Machine-learning estimates, not calculations

According to ML-HSE, S on O's site next to interstitial Cr in monoclinic HfO2 (P21/c) (remark: shallow levels aren't counted) has an ε(+2/+1) − Ev of 2.88 eV.
At the ML-estimated HSE level, Ge on C's site next to interstitial F in C (Fd-3m) shows a pair binding energy ((Ge_C-F_i)[0] formed from Ge_C[0] + F_i[−1] + h⁺, energy cost of separating the pair) of 0.41 eV.
At the ML-HSE level, a vacant carbon site adjacent to carbon-site copper in 4H-SiC (P63mc) shows a pair binding energy ((Cu_C-Vac_C)[0] formed from Cu_C[−1] + Vac_C[+1], energy cost of separating the pair) of 3.11 eV.
According to surrogate HSE, indium-site antimony adjacent to an arsenic-on-indium antisite in CuAu-I ordered In0.5Ga0.5As (ordered alloy) has a pair binding energy ((As_In-Sb_In)[+2] formed from As_In[0] + Sb_In[+2], energy cost of separating the pair) of 0.2 eV.
At the ML-HSE level, Ti on Ga's site next to interstitial O in wurtzite GaN (P63mc) (remark: shallow levels aren't counted) shows an ε(+1/−1) − Ev of 2.1 eV.
According to ML-predicted HSE, the potassium interstitial adjacent to selenium-site nitrogen in 2H-WSe2 has a pair binding energy ((N_Se-K_i)[0] formed from N_Se[−1] + K_i[+1], energy cost of separating the pair) of 0.61 eV.
According to estimated HSE, the carbon interstitial adjacent to phosphorus-site sulfur in zincblende InP (F-43m) has a pair binding energy ((S_P-C_i)[−1] formed from S_P[+1] + C_i[−1] + e⁻, energy cost of separating the pair) of 0.73 eV.
At the surrogate HSE level, chlorine interstitial migration in bulk 2H-MoS2 (q=-1) shows a migration barrier of 1.04 eV.
At the ML-predicted HSE level, a vacant aluminum site adjacent to nitrogen-site arsenic in wurtzite AlN shows a pair binding energy ((As_N-Vac_Al)[−1] formed from As_N[0] + Vac_Al[−1], energy cost of separating the pair) of 3.72 eV.
According to ML-predicted r²SCAN, diffusion of oxygen-site selenium via oxygen vacancies in monoclinic ZrO2 (q=+2) has a migration barrier of 2.51 eV.
According to estimated HSE, a vacant oxygen site adjacent to gallium-site scandium in beta-Ga2O3 (remark: shallow levels aren't counted) has an ε(+2/0) − Ev of 2.79 eV.
At the surrogate HSE level, the iron interstitial adjacent to silicon-site germanium in low quartz (SiO2) shows a pair binding energy ((Ge_Si-Fe_i)[−1] formed from Ge_Si[−1] + Fe_i[0], energy cost of separating the pair) of 0.69 eV.
According to ML-HSE, oxygen-site iodine adjacent to oxygen-site carbon in monoclinic ordered Hf0.5Zr0.5O2 (Pc) (ordered alloy) has a pair binding energy (Fermi level at the conduction band minimum, energy cost of separating the pair) of 0.22 eV.
At the ML-estimated HSE level, diffusion of aluminum-site niobium via aluminum vacancies in corundum Al2O3 (q=-1) shows a migration barrier of 2.74 eV.
At the ML-estimated HSE level, a silicon self-interstitial adjacent to phosphorus on a lattice site in diamond cubic Si (Fd-3m) shows a pair binding energy (neutral defects, energy cost of separating the pair) of 1.24 eV.
According to estimated HSE, Cu migration by the vacancy mechanism in BN (F-43m) (zinc-blende, on B's site, paired with a vacancy of B, charge -5) has a migration barrier of 2.91 eV.